ML estimates

[ML-r2SCAN on a learned potential's paths] hexagonal AlRu₇ [P6̄m2], v_Ru migration, path: the easiest: diffusion barrier = 1.84 eV
[ML-r2SCAN+rVV10 on a learned potential's paths] SrTbAgTe3 [Cmcm], Ag migration by the interstitial mechanism, charge: 1, path: the easiest: diffusion barrier = 0.63 eV
[ML-r2SCAN on a learned potential's paths] Zr [P63/mmc], Zr migration by the vacancy mechanism, path: the easiest: diffusion barrier = 0.53 eV
[ML-HSE06 on a learned potential's paths] orthorhombic MgS₅Sn₂ [Cmcm], v_Mg migration, ion charge: 2, path: the easiest: diffusion barrier = 1.05 eV
[ML-r2SCAN+rVV10 on a learned potential's paths] monoclinic C₉Er₂Sc₆ [Pm], v_Er migration, path: the easiest: diffusion barrier = 2.18 eV
[ML-r2SCAN+U on a learned potential's paths] orthorhombic Ca₃Mn₂Mo₆O₂₀Te₄ [Cmcm], migration of the O interstitial, ion charge: -2, path: the easiest: diffusion barrier = 1.05 eV
[ML-HSE06 on a learned potential's paths] monoclinic FKTe₂Th [P2₁], v_F migration, ion charge: -1, path: the easiest: diffusion barrier = 1.02 eV
[ML-r2SCAN on a learned potential's paths] trigonal B₄BiN₄ [P3̄], v_N migration, path: the easiest: diffusion barrier = 2.45 eV
[ML-r2SCAN on a learned potential's paths] orthorhombic Ca₂Ir₃Pt₆ [Cmcm], migration of the Ir interstitial, path: the easiest: diffusion barrier = 1.15 eV
[ML-HSE06 on a learned potential's paths] monoclinic Ag₂CoS₄Sn [C2/m], migration of the Ag interstitial, ion charge: 1, path: the easiest: diffusion barrier = 0.13 eV
[ML-HSE06 on a learned potential's paths] monoclinic CaMoO₄ [P2/c], v_Ca migration, ion charge: 2, path: the easiest: diffusion barrier = 1.44 eV
[ML-HSE06 on a learned potential's paths] triclinic Al₂BiGa₅P₅Sb [P1], v_Sb migration, path: the easiest: diffusion barrier = 1.89 eV
[ML-r2SCAN+rVV10 on a learned potential's paths] Y2BeZnGa2Sn2As8 [I-42m], Zn migration by the interstitial mechanism, charge: 2, path: the easiest: diffusion barrier = 0.51 eV
[ML-HSE06 on a learned potential's paths] tetragonal As₂SiZn [I4̄2d], migration of the Zn interstitial, ion charge: 2, path: the easiest: diffusion barrier = 0.31 eV
[ML-HSE06 on a learned potential's paths] orthorhombic BCaO₄Y [Pnma], v_O migration, ion charge: -2, path: the easiest: diffusion barrier = 0.59 eV
[ML-r2SCAN on a learned potential's paths] cubic Ba₁₆N₃₄Si₁₇ [F4̄3m], migration of the Ba interstitial, path: the easiest: diffusion barrier = 1.24 eV
[ML-HSE06 on a learned potential's paths] rhombohedral Ba₄Mn₃O₁₂Th [R3̄m], v_O migration, ion charge: 2, path: the easiest: diffusion barrier = 0.60 eV
[ML-HSE06 on a learned potential's paths] wurtz-stannite Cu₂S₄SiZn, v_Cu migration, ion charge: 1, path: the easiest: diffusion barrier = 0.88 eV
[ML-HSE06 on a learned potential's paths] CuTaWO6 [P-421m], Cu migration by the vacancy mechanism, charge: 2, path: the easiest: diffusion barrier = 0.85 eV
[ML-HSE06 on a learned potential's paths] triclinic F₁₀HPSr₂ [P1̄], migration of the F interstitial, ion charge: -1, path: the easiest: diffusion barrier = 0.15 eV
[ML-r2SCAN on a learned potential's paths] monoclinic Gd₂O₆Rb₃Sc [C2/m], v_O migration, ion charge: -2, path: the easiest: diffusion barrier = 1.01 eV
[ML-HSE06 on a learned potential's paths] monoclinic O₇Sc₄Sr [C2/c], v_Sr migration, ion charge: 2, path: the easiest: diffusion barrier = 2.32 eV
[ML-r2SCAN on a learned potential's paths] orthorhombic CdO₃Zr [Amm2], v_O migration, ion charge: -2, path: the easiest: diffusion barrier = 0.64 eV
[ML-HSE06 on a learned potential's paths] monoclinic Nb₂O₁₁W₂ [C2/m], v_W migration, ion charge: 2, path: the easiest: diffusion barrier = 2.38 eV
[ML-r2SCAN on a learned potential's paths] hexagonal C₂N₂Nb₃V₄ [P6₃mc], Va_V migration, path: the easiest: diffusion barrier = 2.97 eV
[ML-r2SCAN on a learned potential's paths] TaCoP [Pnma], Co migration by the interstitial mechanism, path: the easiest: diffusion barrier = 1.35 eV
[ML-HSE06 on a learned potential's paths] Ac4O4Se3 [Amm2], O migration by the vacancy mechanism, charge: -2, path: the easiest: diffusion barrier = 0.86 eV
[ML-HSE06 on a learned potential's paths] orthorhombic AgCaTe₃Y [Aea2], migration of the Ag interstitial, ion charge: 3, path: the easiest: diffusion barrier = 0.43 eV
[ML-r2SCAN on a learned potential's paths] monoclinic CuO₆Ta₂ [C2/m], v_Cu migration, ion charge: 2, path: the easiest: diffusion barrier = 1.42 eV
[ML-r2SCAN on a learned potential's paths] tetragonal Cu₃SnTe₄ [I4̄2m], v_Cu migration, path: the easiest: diffusion barrier = 0.88 eV
[ML-r2SCAN+rVV10 on a learned potential's paths] tetragonal CdGa₂Sb₄Sn [I4̄2m], migration of the Cd interstitial, ion charge: 2, path: the easiest: diffusion barrier = 0.50 eV
[ML-HSE06 on a learned potential's paths] orthorhombic BiRbSn [C222₁], v_Rb migration, ion charge: 2, path: the easiest: diffusion barrier = 0.36 eV